Please note that all values here are machine-learned estimates of the indicated method's results, not actual calculations or measurements. Some random noise has been added.

Checked the ML-estimated HSE06 interstitial detachment energy (cost of moving the added interstitial far from the cluster, all species neutral) for germanium containing one S atom in an interstitial position attached to a monovacancy with two Se substituted in its first shell and got 2.95 eV.
We consider the Bi-on-Se substitution in the first coordination shell of an adsorbed Na atom in monolayer WSe2, for which the ML-estimated HSE06 neutral-pair binding energy is 1.4 eV.
What does ML-estimated r2SCAN give for the film-substrate work of separation (including relaxation, with the impurity remaining on the surface where it is more stable) of Co(0001) on lithiophosphate-type Li3PO4(110) with an amount of O equivalent to 1/4 ML between them (remark: not checked against measurements)? 0.2 J/m².
The ML-estimated HSE06 functional places the complex binding energy (sum of the two neutral formation energies minus that of the neutral pair) for the nearest-neighbour configuration of La occupying one Zr site and the V_O defect in ZrSiO4 at 5.2 eV.
According to ML-estimated HSE06, the incremental interstitial binding energy for Si containing Cu at an interstitial site attached to the vacancy-dopant cluster Ge3V (remark: all defects neutral) equals about 3.31 eV.
For the F_O substitutional defect immediately neighbouring a single Sc interstitial in α-Al2O3, the ML-estimated HSE06 defect binding energy (pair and separate parts all uncharged, positive means bound) is about -0.92 eV.
The table lists the ML-estimated HSE06 binding energy (cost of moving the two defects far apart, all species neutral) for substitutional Cr on the Si site as a nearest neighbour of Fe at an interstitial site in silicon as 2.3 eV.
Next is Pb(001) on ζ-Fe2N-type Mo2C(101) with B at 8.6 atoms per nm² between them (remark: this method has passed no lab check, and failed one on pairs that react), where ML-estimated r2SCAN+rVV10 puts the work of adhesion (energy per area to part the interface into relaxed surfaces, leaving the impurity where the energy is lower) at about 1.2 J/m2.
For SiGe with one S atom in place of a host Si atom sitting right next to one Pd atom in an interstitial position (remark: all defects neutral), we find the ML-estimated HSE06 defect-pair binding energy to be about 1.02 eV.
The short answer is that the ML-estimated HSE06 attachment energy (one extra neutral interstitial joining a neutral cluster, positive if bound) for the defect in Si made by adding a single W interstitial to a complex of one vacancy and three S on adjoining lattice sites is 1.7 eV.
